These calculated values have been blurred a little, so none is exact.

Approximate r²SCAN | the Si0.5Ge0.5/Si(001) heterojunction with In on an interfacial Ge or Si site (2D concentration of 1.69×10¹⁴ atoms per cm²) (remark: the alloy is an ordered stand-in) | E(Si site, 6th atomic layer of Si) − E(main interface site) | 0.32 eV
We consider the Si0.5Ge0.5/Si(110) heterojunction with B on an interfacial Ge or Si site (2D concentration of 1.19×10¹⁴ atoms per cm²) (remark: the alloy is an ordered stand-in), for which the approximate r²SCAN E_rel (Si site, Si0.5Ge0.5 atomic layer 2, main interface site = 0) is about 0.0 eV.
Checked the approximate r²SCAN energy at the P site in bulk In0.5Al0.5P relative to the main interface site for S substituting for P at the In0.5Al0.5P/In0.5Ga0.5P(001) heterointerface (2D concentration of 1.55×10¹⁴ atoms per cm²) and got about 0.04 eV.
The value we adopt for the approximate r²SCAN site energy w.r.t. the main interface site (substitutional, 1st Si atomic layer) of Ga in place of Ge or Si at the interface of Si0.5Ge0.5 on Si(001) (1.69×10¹⁴ per cm²) (remark: the alloy is an ordered stand-in) is about 0.14 eV.
The approximate HSE value of the energy difference, bulk interstitial in AlN minus principal interface site for interstitial Cl at the AlN/GaN(0001) interface (2D concentration of 2.85×10¹⁴ atoms per cm²) is 0.4 eV.
Using approximate r²SCAN, we find that the energy change on moving the impurity from the main interface site to a substitutional site in the second atomic layer of Si for Sn_Ge or Sn_Si at the Ge/Si(110) interface (2D concentration of 1.59×10¹⁴ atoms per cm²) is 0.05 eV.
Density functional theory with approximate r²SCAN puts the energy difference ΔE for Si-site substitution in bulk-like Si, measured from the main interface site for the Si0.5Ge0.5/Si(110) heterojunction with Ga on an interfacial Ge or Si site (2D concentration of 1.19×10¹⁴ atoms per cm²) (remark: the alloy is an ordered stand-in) at 0.3 eV.
Based on approximate r²SCAN, the energy of an interstitial at the interface relative to the main interface site for H_i at the Ge/Si(001) heterointerface (2D concentration of 1.69×10¹⁴ atoms per cm²) is estimated at about 0.0 eV.
For the energy at the Si site in bulk Si0.75Ge0.25 relative to the main interface site for the Si-on-Si0.75Ge0.25(001) heterojunction with Bi incorporated on an interfacial Ge or Si lattice site (2D concentration of 1.66×10¹⁴ atoms per cm²) (remark: the alloy is an ordered stand-in), the approximate r²SCAN value is about 0.07 eV.
At the approximate r²SCAN level, the energy change on moving the impurity from the main interface site to a substitutional site in the second atomic layer of Ge for Bi_Ge or Bi_Si at the Ge/Si(001) interface (2D concentration of 1.69×10¹⁴ atoms per cm²) is about 0.0 eV.
The approximate r²SCAN functional places the E_rel (N site, GaN atomic layer 2, main interface site = 0) for Se substituting for N at the Al0.25Ga0.75N/GaN(0001) heterointerface (2D concentration of 2.85×10¹⁴ atoms per cm²) at 0.0 eV.
The approximate r²SCAN value of the energy change on moving the impurity from the main interface site to the Ga site in the first atomic layer of In0.5Ga0.5P for a substitutional Cd impurity (Ga or In site) at the In0.5Ga0.5P/GaAs(001) interface (2D concentration of 1.56×10¹⁴ atoms per cm²) is about -0.04 eV.
We consider the Si0.75Ge0.25/Si(110) heterojunction with S on an interfacial Ge or Si site (2D concentration of 1.19×10¹⁴ atoms per cm²) (remark: the alloy is an ordered stand-in), for which the approximate r²SCAN energy difference ΔE for Si-site substitution in bulk-like Si, measured from the main interface site is 0.16 eV.
For reference, the approximate HSE energy difference ΔE for Si-site substitution in bulk-like Si, measured from the main interface site for the Si0.5Ge0.5/Si(110) heterojunction with Al on an interfacial Ge or Si site (2D concentration of 1.19×10¹⁴ atoms per cm²) (remark: the alloy is an ordered stand-in) is about 0.32 eV.
